ML-HSE gives Sb on Nb's site in NbO3 [Pnma] (remark: further charges may be stable) a (0/-) level relative to the valence band maximum of 2.70 eV.

ML-r²SCAN gives the LaMg2TaN4 (100) surface [No. 12] (from the bulk band edges) an ionization potential (IP) of 3.04 eV.

ML-r²SCAN gives the La2SiNi2Bi6O16 (10-11) surface [No. 148] (from the bulk band edges) an ionization potential (IP) of 5.28 eV.

ML-r²SCAN gives As and Y on each other's sites in YPtAs [F-43m] (charge: 0) a site-exchange energy for two neighboring atoms of 5.30 eV.